ML-r²SCAN+rVV10 with HSE06 band edges predicts that RbF(100) (Fm-3m) on InGaAs₂(100) (P-4m2) [zincblende (110)] has a valence band step from InGaAs₂ to RbF of -4.29 eV. ML-r²SCAN+rVV10 predicts that ZnCl₂(010) (Pna2₁) covered by WS₂(0001) (P6₃/mmc) (remark: this method failed a lab check) has a separation work of 0.19 J/m^2. ML-r²SCAN+rVV10 with HSE06 band edges predicts that Co(0001) in contact with tetragonal zirconia-type HfO₂(001) has an electron barrier height of 1.94 eV. ML-r²SCAN+rVV10 with HSE06 band edges gives monolayer WSSe (Se side down) on V(110) (remark: this method failed a lab check) an electron barrier height of 0.96 eV. ML-DFT-r2SCAN gives the Ti host with Ni solute at T = 400 K a ΔG_seg (bulk → GB) of -0.63 eV. ML-DD-RSH-CAM predicts that the W_Tc defect in tetragonal KTcO₄ (potassium pertechnetate) (I4₁/a, no. 88) (remark: further charges may be stable) has a (1+/0) CTL above the VBM of 3.23 eV. ML-DFT-r2SCAN gives a dilute Y dopant in hexagonal Fe (iron) (P6₃/mmc, no. 194) a solution energy E_sol (elemental solute reference) of 1.94 eV. ML-DFT-HSE06 gives monoclinic Li₂SnSe₃ (C2/m, no. 12) a predicted Eg of 1.47 eV. ML-DFT-r2SCAN gives rhombohedral YMnZn₂ (R-3m, no. 166) a formation energy of -0.28 eV atom⁻¹. ML-r²SCAN+rVV10 with HSE06 band edges gives Bi₂Se₃O₁₀(110) (C2/c) on CuGaS₂(110) (I-42d) a valence band step from CuGaS₂ to Bi₂Se₃O₁₀ of -2.62 eV. ML-DFT-r2SCAN gives the NbAu₂/AlSb(110) interface an interface energy of 0.78 J/m^2. ML-DFT-r2SCAN predicts that La4Zn3Al (R-3m) has a formation energy of -0.35 eV atom⁻¹. ML-DFT-r2SCAN gives Ge₂₁Sb₃₃Te₄₆ glass (remark: a learned potential made the glass) a static relative permittivity of 41.5. ML-r²SCAN+U gives HfTeO4 (Cmmm) a formation energy of -2.39 eV atom⁻¹. ML-r²SCAN+rVV10 with HSE06 band edges predicts that monolayer PtS2 on VTe2 (remark: this method failed a lab check) has an electron barrier height of 0.74 eV. ML-r²SCAN+rVV10 with HSE06 band edges predicts that ML Sb₂Te₃ in contact with CuZn(110) (remark: this method failed a lab check) has an electron barrier height of -0.29 eV. an ML model of a dielectric-dependent hybrid with spin–orbit coupling predicts that the SrSnO₃/K₀.₅Ag₀.₅TaO₃ heterojunction, (001) orientation, at the in-plane lattice constant of GdScO₃ (remark: this method failed a lab check) has a conduction band step from SrSnO₃ to K₀.₅Ag₀.₅TaO₃ of -0.21 eV. ML-r²SCAN+rVV10 gives 33.1Sc₂O₃·62.1WO₃·4.8La₂O₃ glass (remark: a learned potential made the glass) an elastic modulus of 69 GPa. ML-DFT-r2SCAN predicts that orthorhombic YbPtInCu (Cmc2₁, no. 36) has a predicted Eg of 0.00 eV. ML-RPBE gives cubic Ca₃ScAlSb₄ (2 1 1) (P-43n, no. 218) an Ead of N using RPBE of -0.14 eV. ML-DFT-r2SCAN gives Ba2CuAs3Ge4 (P-4m2) a plasma energy of 4.35 eV. ML-DFT-r2SCAN predicts that the (10-10) surface plane of trigonal CsTiMoO₄(AsO₄) (P3, no. 143) has a γ_surf of 0.36 J/m^2. ML-DFT-r2SCAN gives orthorhombic Hf₈MgSn₄N₆ (0 0 1) (Pmma, no. 51) a WF of 4.25 eV. ML-r²SCAN+rVV10 predicts that monoclinic Bi(HTeO₃)(TeO₃) (Cc, no. 9) has a predicted Eg of 3.43 eV.